These calculated values have been blurred a little, so none is exact

approximate HSE06 predicts that a defect pair of indium replacing hafnium and an interstitial hydrogen atom in monoclinic HfO₂ [P2₁/c, No. 14] has a binding energy Eb (EF at midgap, energy released on pairing) of 0.19 eV.
approximate HSE06 gives In on Si's site next to a vacancy of Si in diamond cubic Si [Fd-3m] a binding energy Eb (neutral pair from neutral constituents, energy released on pairing) of 2.36 eV.
approximate HSE06 gives a defect pair of fluorine replacing oxygen and zirconium replacing aluminum in sapphire (Al₂O₃) a binding energy Eb (EF at midgap, energy released on pairing) of -0.27 eV.
approximate HSE06 predicts that a defect pair of zirconium replacing gallium and an oxygen vacancy in beta-Ga₂O₃ has a binding energy Eb ((Zr_Ga–V_O)⁺¹ formed from Zr_Ga⁺¹ + V_O⁰, energy released on pairing) of -0.33 eV.